Estimated by a model fitted to DFT

According to surrogate HSE06, the As_O-Zr_Al pair in α-Al2O3 (remark: shallow levels aren't counted) has a +3/+2 level below the conduction band minimum of 6.77 eV. At the ML-estimated HSE06 level, Li on Ga's site next to interstitial N in wurtzite GaN (P63mc) (remark: shallow levels aren't counted) shows a +2/+1 transition level relative to the CBM (downward) of 2.63 eV. At the estimated HSE06 level, a complex of the Zr vacancy and Ti on the Zr sublattice at nearest-neighbour separation in ZrSiO4 (I41/amd) (remark: shallow levels aren't counted) shows a 0/-2 transition level relative to the CBM (downward) of 4.87 eV. According to ML-HSE06, the 1NN complex of a single O atom replacing Ge with substitutional P on the Ge site in diamond-cubic Ge (remark: shallow levels aren't counted) has a charge transition level (+1/0) below the conduction band minimum of 0.29 eV. At the ML-DFT-HSE06 level, the vanadium interstitial paired with an aluminum substitutional on hafnium in monoclinic HfO2 (remark: shallow levels aren't counted) shows an acceptor level (0/−) below Ec of 1.29 eV. According to ML-HSE06, the first-neighbour pair formed by one Mn atom in an interstitial position and interstitial C in 4H-SiC (P63mc) (remark: shallow levels aren't counted) has a transition level below conduction band (0/-1) of 0.64 eV. According to ML-estimated HSE06, the nearest-neighbour pair of one P atom in place of a host O atom and W substituting for Zr in monoclinic ZrO2 (remark: shallow levels aren't counted) has a transition level below conduction band (0/-1) of 1.33 eV. At the ML-estimated HSE06 level, the Zn-on-Al substitution adjacent to Si occupying one N site in wurtzite AlN (P63mc) (remark: shallow levels aren't counted) shows a distance of the 0/-1 level below the conduction band of 2.8 eV. According to ML-estimated HSE06, the Cl_O-Mo_Ga pair in β-Ga2O3 (remark: shallow levels aren't counted) has an energy of the +3/+2 transition below the conduction band bottom of 2.59 eV. According to ML-predicted HSE06, potassium on the silicon site beside arsenic substituting for silicon in c-Si (remark: shallow levels aren't counted) has a distance of the +1/0 level below the conduction band of 0.82 eV. At the ML-predicted HSE06 level, P on Y's site next to W on Y's site in cubic Y2O3 (remark: shallow levels aren't counted) shows a ε(-2/-3) measured down from the conduction band edge of 0.45 eV.